Estimated by a model fitted to DFT

formula; space group; case; functional; remark; result
corundum (aluminium oxide); -; defect pair of a N interstitial and Ca replacing Al; ML-HSE06; -; E_bind ((Ca_{Al}-N_{i})³⁺ from Ca_{Al}⁺ + N_{i}²⁺, positive if bound) 0.68 eV
gallium(III) nitride (GaN); -; defect pair of a Ni interstitial and In replacing Ga; estimated HSE06; -; E_bind (E_F at the VBM, positive if bound) 0.02 eV
cubic boron monoarsenide; F-43m; defect pair of Te replacing As and Ge replacing B; ML-predicted HSE06; -; E_bind ((Ge_{B}-Te_{As})⁰ from Ge_{B}⁺ + Te_{As}⁺ + 2 e⁻, positive if bound) -0.29 eV
monoclinic hafnium dioxide; -; defect pair of a F interstitial and Be replacing Hf; surrogate HSE06; -; E_bind (neutral defects, positive if bound) 0.81 eV
c-indium sesquioxide; -; defect pair of a H interstitial and Ni replacing In; surrogate HSE06; -; E_bind ((Ni_{In}-H_{i})⁺ from Ni_{In}⁰ + H_{i}⁺, positive if bound) 0.4 eV
monoclinic gallia; -; defect pair of a Co interstitial and Be replacing Ga; surrogate HSE06; shallow levels aren't counted; E(+/0) - E_VBM 3.12 eV
BN; F-43m; Ca on B's site next to Se on N's site; estimated HSE06; -; E_bind (neutral defects, positive if bound) 5.59 eV
aluminium nitride (AlN); -; defect pair of the Al self-interstitial and Sc replacing Al; estimated HSE06; -; E_bind ((Sc_{Al}-Al_{i})⁻ from Sc_{Al}⁰ + Al_{i}⁻, positive if bound) 1.05 eV
elemental silicon (Si); -; vacancy-mediated Sr diffusion on the Si sublattice, q=0; ML-r2SCAN; -; migration barrier 2.59 eV
4H-carborundum; -; defect pair of a N interstitial and Sc replacing Si; ML-estimated HSE06; -; E_bind ((Sc_{Si}-N_{i})²⁻ from Sc_{Si}⁻ + N_{i}⁻, positive if bound) 0.16 eV
monoclinic zirconium oxide; -; defect pair of P replacing Zr and Ga replacing Zr; ML-predicted HSE06; -; E_bind ((Ga_{Zr}-P_{Zr})⁺ from Ga_{Zr}⁰ + P_{Zr}⁺, positive if bound) 0.74 eV
hexagonal lanthanum(III) oxide; -; defect pair of a N interstitial and As replacing La; estimated HSE06; -; E_bind ((As_{La}-N_{i})³⁺ from As_{La}²⁺ + N_{i}⁺, positive if bound) 0.7 eV
2H-tungsten(IV) selenide; -; defect pair of Sc replacing W and Ca replacing W; surrogate HSE06; -; E_bind ((Ca_{W}-Sc_{W})⁰ from Ca_{W}⁰ + Sc_{W}⁰, positive if bound) 1.34 eV
zinc(II) oxide (ZnO); -; defect pair of Fe replacing Zn and C replacing O; estimated HSE06; -; E_bind (E_F at the CBM, positive if bound) 0.76 eV
ZnTe; F-43m; Be migration by the interstitial mechanism, zinc-blende, charge +2; ML-estimated HSE06; -; migration barrier 0.55 eV
α-SnO; P4/nmm; Li on Sn's site next to Sb on Sn's site; estimated HSE06; -; E_bind (neutral defects, positive if bound) 0.92 eV
zinc(II) selenide (ZnSe); -; diffusion of interstitial Sn, q=0; ML-predicted r2SCAN; -; migration barrier 0.71 eV
germanium (Ge); -; defect pair of a substitutional Zn dopant and a substitutional Ag dopant; surrogate HSE06; -; E_bind ((Ag_{Ge}-Zn_{Ge})²⁻ from Ag_{Ge}⁰ + Zn_{Ge}²⁻, positive if bound) 0.58 eV
gallium(III) arsenide (GaAs); -; defect pair of a Ni interstitial and Te replacing As; ML-HSE06; -; E_bind ((Te_{As}-Ni_{i})⁺ from Te_{As}⁺ + Ni_{i}⁰, positive if bound) 0.05 eV
HfZrO4; Pc; B on Zr's site next to interstitial N, an ordered alloy; ML-HSE06; shallow levels aren't counted; E(0/−) - E_VBM 3.02 eV
beta-Si3N4; P63/m; Al on Si's site next to interstitial O; ML-estimated HSE06; shallow levels aren't counted; E(0/−) - E_VBM 0.95 eV
low quartz (silicon dioxide); -; defect pair of a Cu interstitial and Li replacing Si; ML-HSE06; -; E_bind (neutral defects, positive if bound) 7.77 eV
ceria (CeO2); Fm-3m; Sn on Ce's site next to interstitial N; surrogate HSE06; shallow levels aren't counted; E(2+/+) - E_VBM 1.79 eV
carbon (C); Fd-3m; defect pair of a Mn interstitial and a substitutional Ba dopant; ML-estimated HSE06; -; E_bind ((Ba_{C}-Mn_{i})⁰ from Ba_{C}⁻ + Mn_{i}⁺, positive if bound) 4.48 eV
rutile (titania); -; defect pair of Zn replacing Ti and Nb replacing Ti; surrogate HSE06; -; E_bind ((Nb_{Ti}-Zn_{Ti})²⁺ from Nb_{Ti}⁺ + Zn_{Ti}⁺, positive if bound) 0.1 eV
fluorite calcium difluoride; -; defect pair of W replacing Ca and S replacing F; ML-HSE06; -; E_bind ((S_{F}-W_{Ca})⁶⁺ from S_{F}⁴⁺ + W_{Ca}²⁺, positive if bound) -1.81 eV
Si2N2O; Cmc21; As on O's site next to interstitial O; ML-estimated HSE06; -; E_bind ((As_{O}-O_{i})²⁺ from As_{O}⁺ + O_{i}⁺, positive if bound) 3.06 eV
lithium metatantalate (LiTaO3); R3c; diffusion of interstitial In, rhombohedral, q=+3; estimated r2SCAN; -; migration barrier 2.11 eV
cubic scandium(III) oxide; -; defect pair of a Cu interstitial and I replacing O; ML-estimated HSE06; -; E_bind (E_F at midgap, positive if bound) 0.18 eV
antiferrodistortive strontium titanium oxide; -; defect pair of Na replacing Sr and Be replacing Ti; estimated HSE06; -; E_bind (E_F at midgap, positive if bound) -0.18 eV
cubic yttrium(III) oxide; -; defect pair of a Cl interstitial and an Y monovacancy; estimated HSE06; -; E_bind ((V_{Y}-Cl_{i})²⁻ from V_{Y}³⁻ + Cl_{i}⁺, positive if bound) 2.68 eV
indium(III) phosphide (InP); -; diffusion of interstitial Ru, q=0; ML-estimated HSE06; -; migration barrier 0.95 eV